Estimates, from a fitted model

# ML-estimated band gap E_g [eV]
Fe2MgS3: 0.79
Tl0.5GeTa1.05Nb0.7S4: 0.76
Co2Se4Zn (Fd-3m, no. 227): 0.63
Sn0.9Ba0.1S: 1.3
Bi4K6MgO10: 2.8
Fe0.61Zn0.39WO4: 2.0
AgMnO8S2 (C2/m, no. 12): 2.2
Na0.64K0.36AsSe2 (Cc, no. 9): 1.9
AlIO: 4.8
CrSi1.9O0.1: 0.44
Mn0.13TePb0.87: 0.43
CeFe4As0.1P11.9 (Im-3, no. 204): 0.12
K2MnO3: 1.6
K0.3Li2.7VO4 (Pmn21): 3.8
Sr2MnCr0.1Ge2S5.9O (P-421m): 2.9
BaNiPdO4: 1.4
B2O6TlV (Pna21, no. 33): 2.7
GdScSe3: 1.2
BaPt2.9Pd0.1S4: 1.3
KCl0.9F0.1: 8.3
Ce5Sb2Se9F3: 1.1
Al3KSe6Tl2 (C2/c, no. 15): 2.3
Zn0.05Cd0.95O: 2.6
Al2GeS6Sn (Fdd2, no. 43): 2.2